In place of calculations or measurements, all entries below give a machine-learned model's estimate of what the named method would yield. Some random noise has been added.

The table lists the ML-estimated r2SCAN bulk-to-interface segregation energy for the Te_Si substitutional defect in the interfacial region of Ru/Si(110) (remark: an idealized interface) as -1.5 eV.
Question: For a single Se atom replacing Si at the plane of contact between GdSi2 and Si(001) (remark: an idealized interface), what is the minimum segregation energy (interface minus semiconductor interior, at the most favourable site) in ML-estimated r2SCAN? Answer: -2.91 eV.
Turning to an extra H atom between lattice sites located at the Ge(111)/PdGe boundary (remark: an idealized interface), the ML-estimated r2SCAN segregation energy (best interface site versus semiconductor bulk, negative values favour pile-up) amounts to about -1.34 eV.
Question: For the Sb_Si substitutional defect placed at the IrO2-on-Si(110) interface (remark: an idealized interface), what is the segregation energy in ML-estimated r2SCAN? Answer: about -0.75 eV.
Evaluating the segregation energy (best interface site versus semiconductor bulk, negative values favour pile-up) for substitutional Be on the Ge site at the boundary between Ge(111) and a film of Gd5Si3 (remark: an idealized interface) with ML-estimated r2SCAN gives -0.64 eV.
We report the ML-estimated r2SCAN bulk-to-interface segregation energy for one Ni atom in an interstitial position located at the Si(110)/ZrW2 boundary (remark: an idealized interface) as about -1.80 eV.
Going by ML-estimated r2SCAN, the interface segregation energy for one Cl atom in an interstitial position at the plane of contact between Nb3Ir and Si(111) (remark: an idealized interface) should be -2.0 eV.
